Machine-learning estimates, not calculations

ML-estimated r2SCAN+rVV10 run on Fm-3m Co2FeGa(100) on Fm-3m NbC(100) finished: W_sep = 3.05 J/m²